Estimated by a model fitted to DFT

Pd7Se4(010) (P21212) on FePt(101) (P4/mmm) | surrogate r²SCAN+rVV10 | work of separation W_sep 2.3 J/m2
P-62m Pt2Ge(10-10) on C2/m HgCdO2(100) | surrogate r²SCAN+rVV10 (remark: this method failed a lab check: work of separation) | work of separation W_sep 1.8 J/m2
Ta2N(10-10) (P-31m) on Co2Si(100) (Pnma) | surrogate r²SCAN+rVV10 | work of separation W_sep 5.3 J/m2
MgAu(100) (Pm-3m) on Nb3Sn(100) (Pm-3n) | surrogate r²SCAN+rVV10 | work of separation W_sep 2.9 J/m2
TiSi2(111) (Fddd) on ZnAs(010) (Pbca) | surrogate r²SCAN+rVV10 (remark: this method failed a lab check: work of separation) | work of separation W_sep 1.3 J/m2
Bi2Al4O9(100) (Pbam) on Bi2TeO5(100) (Aem2) | surrogate r²SCAN+rVV10 | work of separation W_sep 0.2 J/m2
Au(110) (Fm-3m) on TiAl(001) (P4/mmm) | surrogate r²SCAN+rVV10 | work of separation W_sep 4.3 J/m2
I41/amd Mo2N(101) on P63/mmc NiAs(10-10) | surrogate r²SCAN+rVV10 | work of separation W_sep 3.7 J/m2
TiIr3(111) (Pm-3m) on La2O2S(0001) (P-3m1) | surrogate r²SCAN+rVV10 (remark: this method failed a lab check: work of separation) | work of separation W_sep 1.5 J/m2
TbHg(110) (Pm-3m) on IrGe(001) (Pnma) | surrogate r²SCAN+rVV10 | work of separation W_sep 2.8 J/m2
PdHg(110) (P4/mmm) on NbN(10-12) (P-6m2) | surrogate r²SCAN+rVV10 | work of separation W_sep 2.9 J/m2
LaCd(100) (Pm-3m) on ZrIr3(111) (Pm-3m) | surrogate r²SCAN+rVV10 | work of separation W_sep 3.4 J/m2
Sc5Si3(0001) (P63/mcm) on CaF2(111) (Fm-3m) | surrogate r²SCAN+rVV10 (remark: this method failed a lab check: work of separation) | work of separation W_sep 0.9 J/m2
Ti5Si3(10-10) (P63/mcm) on Mg(10-10) (P63/mmc) | surrogate r²SCAN+rVV10 | work of separation W_sep 2.2 J/m2
V3Ge(110) (Pm-3n) on Bi(01-12) (R-3m) | surrogate r²SCAN+rVV10 | work of separation W_sep 2.7 J/m2
Pt3Ge(101) (I4/mcm) on VNi3(112) (I4/mmm) | surrogate r²SCAN+rVV10 | work of separation W_sep 4.2 J/m2
Y2C(0001) (R-3m) on Fe3Al2Si4(001) (Cmcm) | surrogate r²SCAN+rVV10 | work of separation W_sep 3.2 J/m2
ZrGe(010) (Pnma) on ZrB2(11-20) (P6/mmm) | surrogate r²SCAN+rVV10 | work of separation W_sep 4 J/m2
HfB2(11-20) (P6/mmm) on ZrGe(010) (Pnma) | surrogate r²SCAN+rVV10 | work of separation W_sep 4.1 J/m2
HfIr3(111) (Pm-3m) on SrMg2Sb2(0001) (P-3m1) | surrogate r²SCAN+rVV10 (remark: this method failed a lab check: work of separation) | work of separation W_sep 2 J/m2
Ti(10-11) (P63/mmc) on TaAs2(10-1) (C2/m) | surrogate r²SCAN+rVV10 | work of separation W_sep 4 J/m2
ScSi(111) (Cmcm) on VB(010) (Cmcm) | surrogate r²SCAN+rVV10 | work of separation W_sep 3.6 J/m2
RbErS2(0001) (R-3m) on MgTiO3(0001) (R-3) | surrogate r²SCAN+rVV10 | work of separation W_sep 0.5 J/m2
Cr2AlC(0001) (P63/mmc) on MoSi2(110) (I4/mmm) | surrogate r²SCAN+rVV10 | work of separation W_sep 5 J/m2